P4/mmm NbRu(101) on Pbcn Mo2C(010), fit 2 by ML-r²SCAN+rVV10 (remark: this method failed a lab check) → W_sep 5.0 J/m^2